These calculated values have been blurred a little, so none is exact

approximate r2SCAN predicts that vacancy-assisted Ga on Ni sites (with V_Ni) in NiSi (orthorhombic) has a migration barrier (along [0 1 0]) of 2.32 eV.